These calculated values have been blurred a little, so none is exact.

In the case of YScO3/BiGa0.5In0.5O3 on KTaO3(001) (remark: this method failed a lab check: barrier for electrons), the electron barrier from the first layer into the second from approximate dielectric-dependent hybrid + SOC is -2.2 eV.
Going by approximate hybrid DFT (HSE06), the binding energy (positive if they attract) (between neutral defects) for Y_Hf-Y_Hf in zircon-type hafnium(IV) silicate should be 0.55 eV.
Within approximate DFT (r2SCAN), the energy relative to the main interface site (in place of N, in the interior of GaN) for Bi replacing N at the interface between AlN and the GaN(0001) substrate (2.85×10¹⁴ per cm²) comes to about 0.0 eV.
With the approximate DFT (r2SCAN) functional, the energy relative to the main interface site (in place of Si, in the first atomic layer of Si0.5Ge0.5) for Be substituting for Ge or Si at the Si₀.₅Ge₀.₅/Si(001) heterointerface (1.69×10¹⁴ per cm²) (remark: the alloy is an ordered stand-in) works out to about 0.11 eV.
Applied to substitutional B on Ge site 6 of plane 2, with 3 Ge and 1 Si nearest neighbors, in wide sample 6 of an amorphous Ti₀.₅₀(Si,Ge)0.50 contact to Si₀.₅Ge₀.₅, approximate r²SCAN (Ansatz, on VASP's structure) gives the segregation energy from the bulk as about -0.4 eV.
Approximate r²SCAN (VASP, on a learned potential's structure, cutoff ev: 450, mesh ang: 32) puts the segregation energy per defect for a Σ5(210) copper grain boundary with oxygen occupying interstitial position 1 at about -1.0 eV.
At the approximate HSE06 + SOC level, the hole barrier from the first layer into the second for In0.3125Al0.6875As/In0.875Ga0.125P on InP(001) is 0.08 eV.
Density functional theory with approximate hybrid DFT (HSE06) puts the binding energy (positive if they attract) (Fermi level at mid-gap) for Si on Hf's site next to Ti on Hf's site in HfO2 (Pca21) at 0.71 eV.
The approximate r²SCAN+rVV10 with HSE06 band edges valence offset (film less substrate) for P-1 HfZrO4(001) [baddeleyite (001)] on Pnma SrCaGe(001) is about -3.5 eV.
The approximate r²SCAN with HSE06 band edges number for the electron barrier of a Ga/Ge (111) stack is 0.60 eV.
Going by approximate DFT (r2SCAN), the migration barrier (within the (0 0 1) plane) for F migration by the interstitial mechanism in SnO (P4/nmm, tetragonal, charge -1) should be 0.4 eV.
For Ba₃As₂O₈ (011̄2) [R3̄m] with a CaS (100) [Fm3̄m] overlayer, approximate r²SCAN+rVV10 with HSE06 band edges gives the valence offset (film less substrate) as 2.69 eV.
In the approximate DFT (r2SCAN) description of In diffusing interstitially in aluminium nitride (+3 charge state) (remark: r2SCAN's barrier changed by +0.38 eV from the smaller supercell to the larger, so it may not be converged in the cell's size; In r2SCAN a form with the displaced host atom further from the guest, or the host further rearranged, lies up to 0.3 eV below the lowest compact form), the migration barrier (within the (0 0 1) plane) is about 2.08 eV.
As for MoSSe on PtTeS (remark: this method failed a lab check: barrier for holes), the hole barrier from the lower sheet into the upper with approximate r²SCAN+rVV10 with HSE06 band edges comes out at about -0.84 eV.
Estimated unrelaxed work of separation for the In₃Ru/a-SiO₂ interface (remark: a learned potential made the glass) (approximate DFT (r2SCAN)): 0.09 J/m².
